A fitted model's guesses

With ML-r²SCAN, we obtain for a (100)-oriented monoclinic Co2Na2TeSe3 surface (space group #5) a γ_surf of 0.28 J m-2.